At the ML-DFT-HSE06 level, Lu4Li3Cs3O9 (P2/m) shows a clamped-ion dielectric permittivity ε(∞) of 3.43.
At the ML-DFT-HSE06 level, LiSeON (Pmc21) shows a clamped-ion dielectric permittivity ε(∞) of 3.55.
At the ML-DFT-r2SCAN level, MgHf2CaN4 (Cm) shows a r2SCAN high-frequency relative permittivity of 7.27.
At the ML-DFT-HSE06 level, Na3Y4AgO8 (P1) shows a clamped-ion dielectric permittivity ε(∞) of 3.54.
According to ML-DFT-HSE06, SnMg2CaBrF7 (P-31m) has a clamped-ion dielectric permittivity ε(∞) of 2.63.
According to ML-r2SCAN and r2SCAN+rVV10, Pb4AgO4I (P4/n) has a clamped-ion dielectric permittivity ε(∞) of 5.67.
At the ML-DFT-HSE06 level, GeNbO4 (Pc) shows a clamped-ion dielectric permittivity ε(∞) of 5.24.
According to ML-r2SCAN+U and HSE06, CrBa2TeO6 (I4/mmm) has a clamped-ion dielectric permittivity ε(∞) of 4.31.